Task: estimate the ML-r²SCAN result for Lu2Ti2O7 (C2/m).
Answer: ε(0) 13.7

Task: estimate the ML-r²SCAN result for a (100)-oriented surface of AlLuSc2O6 (P21/m, no. 11).
Answer: VBM depth below vacuum 6.36 eV

Q: What does ML-r2SCAN with HSE06's shift give for amorphous Se40Te30Ge20As10 (remark: a learned potential made the glass; this method failed a lab check)?
A: The predicted optical gap E_opt from Tauc extrapolation is 1.05 eV.

Q: What does ML-r2SCAN+rVV10 with HSE06 band edges give for Fm-3m Al(100) on P3121 ScAsO4(10-10), fit 2 (remark: this method failed a lab check)?
A: The electron injection barrier is 0.68 eV.

Task: estimate the ML-r2SCAN+rVV10 with HSE06 band edges result for cubic LiBr (110) deposited on rhombohedral Al2O3 (0001).
Answer: valence band offset (film relative to the substrate) 1.33 eV

Q: What does ML-r2SCAN+rVV10 give for amorphous Bi2O3–GeO2 (42.9 mol% Bi2O3, 57.1 mol% GeO2) (remark: a learned potential made the glass)?
A: The tensile modulus is 50.8 GPa.

Task: estimate the ML-r²SCAN result for SrSb2O4 (Pbcn, no. 60).
Answer: high-frequency dielectric constant 3.97

Q: What does ML-r²SCAN give for TiMnSi4 (P3221, no. 154)?
A: The ωp is 1.93 eV.